Estimated by a model fitted to DFT

At the ML-estimated r²SCAN+rVV10 level, W(100) [Im-3m] on a Na(111) [Im-3m] substrate shows a separation work of 1.4 J/m². At the ML-estimated r²SCAN+rVV10 level, Cr5B3(112) [I4/mcm] on a CaUO4(01-12) [R-3m] substrate (remark: this method failed a lab check: work of separation) shows a separation work of 2.77 J/m². At the ML-estimated r²SCAN+rVV10 level, HoS(100) [Fm-3m] on a HfTe3(001) [P2_1/m] substrate shows a separation work of 1.08 J/m². At the ML-estimated r²SCAN+rVV10 level, CdS(110) [F-43m] on an AgCoO2(10-10) [P6_3/mmc] substrate shows a separation work of 0.8 J/m². At the ML-estimated r²SCAN+rVV10 level, VB2(10-12) [P6/mmm] on a PtSi(100) [Pnma] substrate shows a separation work of 4.02 J/m². At the ML-estimated r²SCAN+rVV10 level, Pnma Ir2Si(100) on Cmc21 Sr2Nb2O7(010) (remark: this method failed a lab check: work of separation) shows a separation work of 0.93 J/m². At the ML-estimated r²SCAN+rVV10 level, the Pb(111)/MoO2(−101) interface (remark: this method has passed no lab check, and failed one on pairs that react) shows an ideal work of separation (W_sep) of 0.57 J/m². According to ML-estimated r²SCAN+rVV10, Se(10-10) [P3_121] on a SrAu2O4(110) [I4_1/a] substrate has a separation work of 1.73 J/m². According to ML-estimated r²SCAN+rVV10, Cu(110) [Fm-3m] on a Sr2Si(100) [Pnma] substrate (remark: this method failed a lab check: work of separation) has a separation work of 1.84 J/m². According to ML-estimated r²SCAN+rVV10, Pnma CaZrO3(100) on Pnma SrZrO3(001) has a separation work of 2.9 J/m². At the ML-estimated r²SCAN+rVV10 level, YSi2(11-20) [P6/mmm] on a Ba2ZrS4(110) [I4/mmm] substrate (remark: this method failed a lab check: work of separation) shows a separation work of 0.71 J/m². According to ML-estimated r²SCAN+rVV10, GaAs(110) [F-43m] on a Ge(111) [Fd-3m] substrate has a separation work of 1.29 J/m². According to ML-estimated r²SCAN+rVV10, F-43m NiMnSb(110) on C2/m As2Te3(201) (remark: this method failed a lab check: work of separation) has a separation work of 1.15 J/m². According to ML-estimated r²SCAN+rVV10, LaRh(010) [Cmcm] on a Ca3PN(110) [Pm-3m] substrate (remark: this method failed a lab check: work of separation) has a separation work of 0.95 J/m². According to ML-estimated r²SCAN+rVV10, TbZn(111) [Pm-3m] on an Al(111) [Fm-3m] substrate has a separation work of 2.33 J/m². At the ML-estimated r²SCAN+rVV10 level, Al(100) [Fm-3m] on a HoAs(100) [Fm-3m] substrate shows a separation work of 1.26 J/m². At the ML-estimated r²SCAN+rVV10 level, the Y(0001)/PdSi(111) interface (remark: this method has passed no lab check, and failed one on pairs that react) shows an ideal work of separation (W_sep) of 3.34 J/m². At the ML-estimated r²SCAN+rVV10 level, MoP2(010) [Cmc2_1] on a MgBr2(0001) [P-3m1] substrate (remark: this method failed a lab check: work of separation) shows a separation work of 0.21 J/m². According to ML-estimated r²SCAN+rVV10, Cu3Au(111) [Pm-3m] on a Ba5Sb4(201) [Cmce] substrate (remark: this method failed a lab check: work of separation) has a separation work of 1.5 J/m². According to ML-estimated r²SCAN+rVV10, P6/mmm ScB2(10-11) on Pm-3m YbIn(111) has a separation work of 2.51 J/m². According to ML-estimated r²SCAN+rVV10, NbB2(11-20) [P6/mmm] on a Ni2B(211) [I4/mcm] substrate has a separation work of 4.39 J/m². According to ML-estimated r²SCAN+rVV10, Pb(110) [Fm-3m] on a CuBS2(101) [I-42d] substrate (remark: this method failed a lab check: work of separation) has a separation work of 0.85 J/m². At the ML-estimated r²SCAN+rVV10 level, Nb3Si2(100) [P4/mbm] on a TiC(100) [Fm-3m] substrate shows a separation work of 3.17 J/m². According to ML-estimated r²SCAN+rVV10, Pnnm InS(100) on P-4m2 InGaP2(001) [zincblende (100)] has a separation work of 0.85 J/m². At the ML-estimated r²SCAN+rVV10 level, Cu3NbSe4(110) [P-43m] on a KTaO3(110) [Pm-3m] substrate shows a separation work of 0.91 J/m². According to ML-estimated r²SCAN+rVV10, Cu3Au(100) [Pm-3m] on a Cd2GeAs4(001) [Pnma] substrate (remark: this method failed a lab check: work of separation) has a separation work of 1.8 J/m². At the ML-estimated r²SCAN+rVV10 level, I41/amd Sn(100) on I4/mcm Ta2Ni(110) shows a separation work of 3.35 J/m². According to ML-estimated r²SCAN+rVV10, RuSb2(010) [Pnnm] on a BaSb2O6(11-20) [P-31m] substrate has a separation work of 1.19 J/m². According to ML-estimated r²SCAN+rVV10, Fm-3m Co(100) on P63/mmc Ti(0001) has a separation work of 5.68 J/m². At the ML-estimated r²SCAN+rVV10 level, Hf2S(0001) [P6_3/mmc] on a RbAgO(101) [I4/mmm] substrate (remark: this method failed a lab check: work of separation) shows a separation work of 0.65 J/m². According to ML-estimated r²SCAN+rVV10, Nb3Se4(10-10) [P6_3/m] on a ThNi2(0001) [P6/mmm] substrate has a separation work of 2.19 J/m². According to ML-estimated r²SCAN+rVV10, Ag(110) [Fm-3m] on an Ag2SO4(011) [Fddd] substrate (remark: this method failed a lab check: work of separation) has a separation work of 1.42 J/m².